Predictions of a model fitted to DFT for possibly hypothetical materials (not calculations)

formula & space group & system & method & remark & result \\
\hline
Cr12O29 & C2/m & neutral vacant O site, in the oxygen-rich limit & ML-DFT-r2SCAN & - & defect formation energy 1.88 eV \\
amorphous Si43Ge13Te44 & - & - & ML-r²SCAN+rVV10 & a learned potential made the glass & mass density 4.30 g/cm3 \\
amorphous Hf72Ca28 oxide & - & - & ML-DFT-r2SCAN & a learned potential made the glass & static relative permittivity ε_r 17.2 \\
TiMg7O12 & Pm & - & ML-r²SCAN, quasi-harmonic to first order & - & direction-averaged linear expansion coefficient α_L(300 K) computed with the r2SCAN functional 9.5 ppm/°C \\
Ta(110) on BaF2(111) (fluorite structure) & - & - & ML-r²SCAN+rVV10 & this method failed a lab check & W_sep 0.71 J/m2 \\
Hf5Ge3/diamond(001) & - & - & ML-r²SCAN with HSE06 band edges & this method failed a lab check & n-type barrier height 3.96 eV \\
NdLa4O6 & Cmcm & (001) surface & ML-DFT-r2SCAN & - & E_vac − E_F 2.73 eV \\
ZnAg14Sn & P4/mmm & - & ML-DFT-r2SCAN & - & plasma frequency 6.85 eV \\
Sr2Cu2ThSe5 & C2/m & - & ML-r²SCAN and r²SCAN+rVV10 & - & ε(0) 15.0 \\
I41md NbAs(001) on P41212 SiO2(101) & - & - & ML-r²SCAN+rVV10 with HSE06 band edges & this method failed a lab check & n-type barrier height 2.63 eV \\
BiCr2ScO6 & R3 & - & ML-DFT-r2SCAN & - & bulk modulus B_0 182 GPa \\
BePdCl6 & P1 & (102) surface, from the bulk band edges & ML-DFT-r2SCAN & - & E_vac − E_VBM 8.02 eV \\
TiCr2Ni3 & Cmcm & - & ML-DFT-r2SCAN & - & estimated electronic band gap 0.00 eV \\
YInO3/BaSnO3 on BaSnO3(001) & - & - & an ML model of a dielectric-dependent hybrid with spin–orbit coupling & this method failed a lab check & conduction band lineup (BaSnO3 measured from YInO3) -2.04 eV \\
cubic PbSe(100) on orthorhombic RuSb2(010) & - & - & ML-r²SCAN+rVV10 & this method failed a lab check & W_sep 0.58 J/m2 \\
Ag2Zn2SiO5(11-20) surface & P63 & from the bulk band edges & ML-DFT-r2SCAN & - & E_vac − E_VBM 5.89 eV \\
HfN on Si(001), with segregated H & - & - & ML-DFT-r2SCAN & - & interfacial energy 1.25 J/m2 \\
La2TiO5 & Pnma & Mg substituting for O, at the chemical potential limit most favorable to the defect & ML-r²SCAN with HSE06 band edges & further charges may be stable & formation energy with the Fermi level at midgap -0.85 eV \\
SrF2(111) surface & Fm-3m & - & ML-r²SCAN+rVV10 & - & E_vac − E_VBM 8.19 eV \\
amorphous Si76Ni24 oxynitride with 17% N & - & - & ML-r²SCAN+rVV10 & a learned potential made the glass & energy of formation -2.39 eV per atom \\
Y3Si3Se & R-3m & - & ML-DFT-r2SCAN & - & shear modulus 58 GPa \\
HfSn4Si3O12 & R-3 & - & ML-DFT-r2SCAN & - & optical dielectric constant calculated with r2SCAN 3.89 \\
In0.5Ga0.5P/Al0.75Ga0.25P heterojunction, strained to AlAs0.5P0.5 (001) & - & - & ML-HSE06 with spin–orbit coupling & this method failed a lab check & valence band lineup (In0.5Ga0.5P measured from Al0.75Ga0.25P) 0.43 eV \\
Bi2ZnMnO6 & P4mm & - & ML-r²SCAN+U and HSE06 & - & ε(0) 38.6 \\